| Crystal | Space group | Method | 550 nm reflectance [%] |
|---|---|---|---|
| tetragonal Ba2MgAu3Sn4 | P-4m2, #115 | ML-r2SCAN | 47.5 |
| La3Pt2Sn4 | C2/m | ML-r2SCAN+rVV10 | 45.5 |
| rhombohedral LaHfP2 | R-3m, #166 | ML-r2SCAN | 34.5 |
| YCu2 | P6/mmm | ML-r2SCAN | 66.2 |
| Ca5In2Sn | I4/mcm | ML-r2SCAN | 55.7 |
| tetragonal SmMg6Zn9Ge14Rh5 | P4/mmm, #123 | ML-r2SCAN | 56.3 |
| tetragonal Ca2Mg4In2RhAu8 | P4/mmm, #123 | ML-r2SCAN | 72.0 |
| hexagonal SrTi6Ga3NiPt | P-62m, #189 | ML-r2SCAN | 50.8 |
| tetragonal Sr2Au3Sn4Sb | P-4m2, #115 | ML-r2SCAN | 55.8 |
| orthorhombic ScZnAl4 | Immm, #71 | ML-r2SCAN | 67.5 |
| Sr2Rh3Ir | P63/mmc | ML-r2SCAN | 60.6 |
| monoclinic Ca3Fe8Ga3 | C2/m, #12 | ML-r2SCAN | 53.9 |
| Nb2AgRh3 | Pmm2 | ML-r2SCAN | 57.0 |
| tetragonal MnNb2Bi2P4Ru12 | P4_2/mnm, #136 | ML-r2SCAN | 57.2 |
| tetragonal Ti5Ni2Ga | I4/mmm, #139 | ML-r2SCAN | 50.6 |
| tetragonal Zr5H8 | I4/m, #87 | ML-r2SCAN | 51.0 |